Rough figures, taken from calculations and perturbed at random.

In approximate HSE06, the (0/+) thermodynamic transition level above the valence band edge associated with N on O's site next to N on O's site in alpha-quartz GeO2 (P3121) is 3.13 eV.
[approximate PBE0] The (4+/5+) thermodynamic transition level above the valence band edge for the Ti_Al–C_O center in α-aluminium oxide (remark: C_O–Ti_Al(+5) may not be converged; C_O–Ti_Al(+4) may not be converged) is 2.11 eV.
Note on the N_O–Al_Ge center in alpha-quartz germanium oxide (P3₁21): (-/0) thermodynamic transition level above the valence band edge with approximate PBE0 is 3.11 eV.
The approximate r2SCAN value of the (0/+) thermodynamic transition level above the valence band edge for interstitial vanadium in diamond cubic silicon (Fd-3m) is about -0.1 eV.
In approximate PBE0, the (-/+) thermodynamic transition level above the valence band edge associated with As_Ge in rutile germanium oxide (P4₂/mnm) is 4.3 eV.
In approximate r2SCAN, the (0/+) thermodynamic transition level above the valence band edge associated with the B_C–Al_C center in cubic carbon (Fd-3m) is about 0.18 eV.
Approximate PBE0 predicts the (-/0) thermodynamic transition level above the valence band edge for the V_Al–Ge_Al center in wurtzite aluminum nitride (P6₃mc) to be about 2.22 eV.
With approximate HSE06, the (+/3+) thermodynamic transition level above the valence band edge for the Ge_Si–F_C center in 4H-silicon carbide is about 0.9 eV.
Our approximate r2SCAN estimate of the (-/0) thermodynamic transition level above the valence band edge for the V_O–La_Hf center in m-hafnium dioxide is about 3.80 eV.
Based on approximate PBE0, the (0/+) thermodynamic transition level above the valence band edge for La on Al's site next to Y on Al's site in α-Al2O3 (R-3c) is estimated at 1.75 eV.
The (0/+) thermodynamic transition level above the valence band edge that approximate HSE06 assigns to the Hf_Si–C_O center in low quartz (silicon dioxide) (remark: C_O–Hf_Si(+1) may not be converged; the host may rearrange around C_O–Hf_Si(+1)) is 3.3 eV.
Going by approximate PBE0, the (0/2+) thermodynamic transition level above the valence band edge for the Hᵢ–Sn_Ga center in monoclinic gallia should be about 4.13 eV.
With exchange and correlation described by approximate HSE06, the (+/2+) thermodynamic transition level above the valence band edge for the Ta_Zr–Si_Zr center in monoclinic zirconium oxide is 1.0 eV.
